# A fitted model's guesses for real and hypothetical materials

compound & space group & method & result \\
\hline
CaNiSiZn & P4/nmm, No. 129 & ML-r²SCAN & v$_{m}$ 2.94 km s⁻¹ \\
Ca$_{2}$F$_{2}$Se & I4/mmm, No. 139 & ML-r2SCAN shifted to the HSE06 gap & refractive index n in the crystallographic c direction at λ = 589 nm 1.97 \\
InRhRuSc & F$\bar{4}$3m, No. 216 & ML-r²SCAN & interband part of Im ε(ω) at a photon energy of 1.5 eV 18.3 \\
Al$_{2}$Pb & Fd$\bar{3}$m, No. 227 & ML-r²SCAN & wavelength of the dip in reflectivity 514 nm \\